Rough figures, taken from calculations and perturbed at random.

Next is F on O's site next to N on O's site in anatase TiO2 (I41/amd), where approximate DFT-r2SCAN puts the relative energy of the most stable configuration found at 3.73 Å separation (q = 0, closest pair set to zero) at 0.01 eV.
The approximate DFT-r2SCAN relative energy of the most stable configuration found at 4.35 Å separation (q = -1, closest pair set to zero) for N on O's site next to Si on Hf's site in HfSiO4 (I41/amd) is 0.70 eV.
The value we adopt for the approximate DFT-r2SCAN relative energy of the most stable configuration found at 4.71 Å separation (q = -1, closest pair set to zero) of the Si–B complex (Si_Ge–B_Ge) in diamond-cubic Ge (Fd-3m, #227) is about 0.2 eV.
Turning to Mg on Al's site next to a vacancy of O in α-Al2O3 (R-3c), the approximate DFT-r2SCAN relative energy of the most stable configuration found at 3.56 Å separation (q = +1, closest pair set to zero) amounts to about 0.47 eV.
Approximate DFT-r2SCAN puts the relative energy of the most stable configuration found at 4.27 Å separation (q = -2, closest pair set to zero) for the Hf–C complex (Hf_Zr–C_O) in m-ZrO2 at 0.03 eV.
For a system consisting of Ga on Zn's site next to N on O's site in wurtzite ZnO (P63mc), the approximate DFT-r2SCAN relative energy of the most stable configuration found at 4.57 Å separation (q = 0, closest pair set to zero) is 0.49 eV.
Question: For the vacancy–S complex (Va_In–S_As) in CuAu-I ordered InGaAs2 (alloy with ordered site occupancy), what is the relative energy of the most stable configuration found at 4.8 Å separation (q = -2, closest pair set to zero) in approximate DFT-r2SCAN? Answer: about 0.44 eV.
For the Y–N complex (Y_Zr–N_O) in monoclinic ZrO2 (P2_1/c, #14), we find the approximate DFT-r2SCAN relative energy of the most stable configuration found at 4.52 Å separation (q = -2, closest pair set to zero) to be about -0.1 eV.
Estimated relative energy of the most stable configuration found at 5.55 Å separation (q = -1, closest pair set to zero) for the C–B complex (C_Si–B_Si) in zinc-blende SiGe (F-43m, #216, alloy with ordered site occupancy) (remark: B_Si–C_Si(-1) can rearrange into a lower defect) (approximate DFT-r2SCAN): -0.18 eV.
For reference, the approximate DFT-r2SCAN relative energy of the most stable configuration found at 3.88 Å separation (q = -3, closest pair set to zero) for the Y–C complex (Y_Zr–C_O) in monoclinic ZrO2 is about -0.82 eV.
The entry for Hf on Al's site next to N on O's site in α-Al2O3 (R-3c) records the approximate DFT-r2SCAN relative energy of the most stable configuration found at 4.16 Å separation (q = 0, closest pair set to zero) as 0.8 eV.
This section concerns the vacancy–O complex (Va_Al–O_N) in wurtzite AlN, whose relative energy of the most stable configuration found at 3.64 Å separation (q = -2, closest pair set to zero) in approximate DFT-r2SCAN is about 1.45 eV.
The table lists the approximate DFT-r2SCAN relative energy of the most stable configuration found at 4.52 Å separation (q = +1, closest pair set to zero) for B on Si's site next to Te on Si's site in diamond cubic Si (Fd-3m) as about 0.4 eV.
